Estimates for ideal, clean interfaces

Crystal, Functional, Remark, W_sep [J m⁻²]
SrPd₂(100)/tetragonal MoO₂(001) interface, estimated r2SCAN+rVV10, -, 1.9
Ta₃B₂(110)/ZnSnO₃(112̄0) interface, estimated r2SCAN+rVV10, this method failed a lab check: work of separation, 4.17
Cr₅B₃(112)/CaWO₄(101) interface, estimated r2SCAN+rVV10, this method failed a lab check: work of separation, 1.46
Pnma Ru2Si(010) on Immm V3B4(001), estimated r2SCAN+rVV10, -, 5.35
PtCoO₂(0001)/IrGe(101) interface, estimated r2SCAN+rVV10, -, 4.81
NiGe(001)/KBrO₃(112̄0) interface, estimated r2SCAN+rVV10, this method failed a lab check: work of separation, 1.27
Ba₃TiS₅(001)/BiOF(001) interface, estimated r2SCAN+rVV10, -, 0.68
P-3m1 PtSe2(0001) on P63/mmc MoSe2(0001), estimated r2SCAN+rVV10, this method failed a lab check: work of separation, 0.31